## Gd2MgCoO6 (R-3)
ML-HSE06 results
estimated bandgap energy: 2.86 eV

## TiN/GaN(0001̄) Schottky junction
ML-r²SCAN results
interfacial energy γ: 1.13 J/m^2

## Zr₃Ni₁₂Al (P4/mmm)
ML-r²SCAN results
intraband plasma frequency: 2.25 eV

## rhombohedral MoS₂(0001) contacted by hexagonal Mo₂GaC(0001)
ML-r2SCAN+rVV10 with HSE06 band edges results
remark: this method failed a lab check
electron injection barrier: 0.56 eV

## K₂CN₄O₅ (P2₁/c)
ML-r²SCAN results
remark: without LO-TO splitting
highest Γ-point phonon frequency: 1768 1/cm

## Hf₂Si/AlGaSb₂(001) Schottky junction
ML-r2SCAN with HSE06 band edges results
remark: this method failed a lab check
electron injection barrier: 0.50 eV

## YGa₂Si₂Ir₃ (R3̄c)
ML-r²SCAN results
incompressibility: 175 GPa

## junction between AlSb and GaAs₁₋ₓSbₓ (x = 0.75), (001) orientation, at the in-plane lattice constant of InAs
ML-HSE06 + spin-orbit coupling results
remark: this method failed a lab check
band offset VBM(AlSb) − VBM(GaAs₀.₂₅Sb₀.₇₅): -0.37 eV

## Cu2Zn3S4 (P41212)
ML-r2SCAN+rVV10 results
shear modulus G: 32.6 GPa

## SrWON₂ (P1), sulfur incorporated on the nitrogen sublattice
ML-HSE06 results
remark: further charges may be stable
trap level Et − Ev (0/-1): 1.64 eV

## Cs₂Li₄Bi₂Sb₂S₁₃ (C222)
ML-r2SCAN+rVV10 results
electron effective mass: 1.06 m_e

## amorphous La43Al35Hf22 oxide
ML-r2SCAN+rVV10 results
remark: a learned potential made the glass
ρ: 6.09 g/cm^3

## thorium disulphide (Pbca), at T = 300 K
ML-r2SCAN+rVV10 results
isotopically pure κph: 3.08 W/m·K

## amorphous Te–Zr–O (20.3 at.% Te, 13 at.% Zr and 66.7 at.% O)
ML-r2SCAN+rVV10 results
remark: a learned potential made the glass
formation energy: -2.07 eV atom⁻¹

## (101̄1)-oriented ScMo₃In₂C₂ surface (P3m1)
ML-r²SCAN results
γ_surf: 1.74 J/m^2

## junction between AlP and AlAs₁₋ₓPₓ (x = 0.6875), (001) orientation, at the in-plane lattice constant of GaAs
ML-HSE06 + spin-orbit coupling results
remark: this method failed a lab check
band offset CBM(AlAs₀.₃₁₂₅P₀.₆₈₇₅) − CBM(AlP): 0.12 eV

## junction between SrTiO₃ and BiGaO₃, (001) orientation, at the in-plane lattice constant of AgNbO₃
an ML model of a dielectric-dependent hybrid + spin-orbit coupling results
remark: this method failed a lab check
band offset VBM(SrTiO₃) − VBM(BiGaO₃): -0.69 eV

## Fe₃Al₂Si₃ (P1̄), arsenic incorporated on the silicon sublattice
ML-r2SCAN with HSE06 band edges results
remark: further charges may be stable
trap level Et − Ev (+1/0): 0.69 eV

## amorphous Y–P–O (19 at.% Y, 15 at.% P and 66 at.% O)
ML-r2SCAN+rVV10 results
remark: a learned potential made the glass
formation energy: -3.31 eV atom⁻¹

## rhombohedral Al₄C₃(0001) covered by trigonal SnSe₂(0001)
ML-r2SCAN+rVV10 with HSE06 band edges results
band offset VBM(SnSe₂) − VBM(Al₄C₃): -0.58 eV

## CuGaSiC4 (I-4), (100) surface
ML-r²SCAN results
γ_surf: 1.41 J/m^2

## P4/nmm Ba2OTe(001) on I-42d SiO2(001), fit 2
ML-r2SCAN+rVV10 results
remark: this method failed a lab check
work of separation per unit area: 1.27 J/m^2

## In2S3 (P21/c), (001) surface
ML-r2SCAN+rVV10 results
ionisation energy: 6.69 eV

## As₂SrSe₆ (C2/c)
ML-r2SCAN+rVV10 results
mean κ_lat at room temperature with no phonon–isotope scattering (r2SCAN phonon BTE): 0.53 W/m·K